Machine-learning estimates for real and hypothetical materials (not simulated directly)

We ran ML-r2SCAN meta-GGA on LaInWO6 (P-31c) and found that its hole mass is 3.9 m_e.